Estimates for ideal, clean interfaces

CsCl-type NdZn (110)/cubic KZnF3 (110); ML-predicted r2SCAN+rVV10 (remark: this method failed a lab check: work of separation); work of separation 1.36 J/m²
Ibam V6Si5(110) on Pnma CaTiO3(001); ML-predicted r2SCAN+rVV10 (remark: this method failed a lab check: work of separation); work of separation 1.53 J/m²
P42/mnm IrO2(100) on P-3m1 CaMg2As2(0001); ML-predicted r2SCAN+rVV10 (remark: this method failed a lab check: work of separation); work of separation 1.55 J/m²
tetragonal MoSi2 (001)/hexagonal MgTe (10-10); ML-predicted r2SCAN+rVV10 (remark: this method failed a lab check: work of separation); work of separation 0.79 J/m²
orthorhombic BaH2 (100)/orthorhombic SrHfO3 (101); ML-predicted r2SCAN+rVV10; work of separation 1.67 J/m²
P63/mmc Zr(10-11) on Pnnm CuSe2(101); ML-predicted r2SCAN+rVV10; work of separation 4.46 J/m²
β′-TaRu (101)/tetragonal FeF2 (001); ML-predicted r2SCAN+rVV10 (remark: this method failed a lab check: work of separation); work of separation 2.65 J/m²
monoclinic AsS2 (100)/orthorhombic Rb2S3 (110); ML-predicted r2SCAN+rVV10; work of separation 0.36 J/m²